Surrogate-model predictions

1. Ga2O3, He in interstitial configuration [0], β-phase: surrogate r2SCAN hopping barrier for long-range diffusion 0.54 eV
2. rutile SnO2, complex of a Si atom occupying a Sn site and interstitial Co: surrogate HSE06 (remark: shallow levels aren't counted) transition level for +2/+1 relative to the VBM 2.23 eV
3. α-Al2O3 (R-3c), nearest-neighbour configuration of one Be atom in place of a host Al atom and one H atom in an interstitial position: ML-predicted HSE06 (remark: shallow levels aren't counted) energy of the +2/+1 transition above the valence band top 0.52 eV
4. ZnTe, interstitial Pt [0], zinc-blende: ML-r2SCAN migration barrier 0.58 eV
5. monoclinic ZrO2, Mo on Zr's site next to interstitial H: estimated HSE06 (remark: shallow levels aren't counted) ε(+1/-1) above the valence band maximum 3.95 eV
6. MgO, K(Mg) diffusing via V(Mg) carrying total charge -3, rock-salt: estimated r2SCAN rate-limiting migration barrier 2.32 eV
7. Cu2O (Pn-3m), interstitial C diffusion, cuprite, charge +2: ML-r2SCAN activation energy for migration 1.03 eV
8. hexagonal La2O3 (P-3m1), Sb on the La sublattice directly beside the Ti_La substitutional defect: ML-estimated HSE06 pair binding energy at total charge +1 0.4 eV
9. bulk 2H-WSe2, complex of substitutional Sr on the W sublattice and Ta in place of one W atom: estimated HSE06 (remark: shallow levels aren't counted) -2/-3 thermodynamic level below the CBM 0.12 eV
10. bixbyite In2O3 (Ia-3), Mo on the In sublattice and one Se atom in place of a host O atom side by side: ML-predicted HSE06 (remark: shallow levels aren't counted) ε(+5/+3) above the valence band maximum 0.45 eV
11. quartz-type GeO2, first-neighbour pair formed by S on the O sublattice and Mg occupying one Ge site: ML-HSE06 (remark: shallow levels aren't counted) transition level below conduction band (0/-1) 1.74 eV
12. 4H-SiC, interstitial Cu and one F atom in place of a host C atom on neighbouring sites: ML-HSE06 (remark: shallow levels aren't counted) ε(+1/0) − E_V 2.08 eV
13. monoclinic HfO2, interstitial Li next to a single Mo atom replacing Hf: surrogate HSE06 (remark: shallow levels aren't counted) charge transition level (+2/+1) below the conduction band minimum 2.68 eV
14. sinoite (Si2N2O), Lu_Si-O_N pair: estimated HSE06 binding energy (positive if they attract) (Lu_Si(-1) + O_N(+1) → Lu_Si–O_N(0)) 2.19 eV
15. c-elemental silicon, complex of a substitutional N dopant and vanadium in an interstitial position: ML-estimated HSE06 binding energy (positive if they attract) (between neutral defects) 2.32 eV
16. β-Si3N4 (P63/m), In at a Si site next to a Sr atom occupying a Si site: ML-HSE06 binding energy (attraction positive) for In_Si(-1) + Sr_Si(+1) → In_Si–Sr_Si(0) 0.73 eV
17. zircon, ZrSiO4, P_Zr substitutional defect directly beside one K atom in place of a host Si atom: estimated HSE06 (remark: shallow levels aren't counted) energy of the +3/+2 transition above the valence band top 0.23 eV
18. zinc-blende GaP (F-43m), Sc replacing a Ga atom paired with W at a Ga site: estimated HSE06 complex binding energy, Sc_Ga(0) + W_Ga(0) → Sc_Ga–W_Ga(0) 0.12 eV
19. wurtzite ZnO, 1NN complex of C at a site normally held by Zn with the Cr_i defect: surrogate HSE06 (remark: shallow levels aren't counted) ε(+3/+2) referenced to the valence band edge 0.88 eV
20. germanium, As_Ge-Co_i complex: ML-HSE06 (remark: shallow levels aren't counted) (+1/0) level measured from the valence band maximum 0.61 eV
21. zinc-blende ZnSe, 0 state of vacancy-mediated Mn_Zn (V_Zn partner): surrogate r2SCAN migration barrier 1.52 eV
22. hafnon (HfSiO4), nearest-neighbor pair of Re substituting for Hf and Ga replacing a Si atom: ML-estimated HSE06 binding energy (positive if they attract) (Ga_Si(-1) + Re_Hf(+3) → Ga_Si–Re_Hf(+2)) 1.33 eV
23. InGaZnO4 (P2/m), Na atom occupying an In site beside La in place of one In atom, an ordered alloy: ML-HSE06 (remark: shallow levels aren't counted) (+1/0) level measured from the valence band maximum 0.23 eV
24. wurtzite GaN (P63mc), complex of W substituting for Ga and the S-on-N substitution at nearest-neighbour separation: ML-HSE06 (remark: shallow levels aren't counted) +4/+3 level relative to the VBM 0.63 eV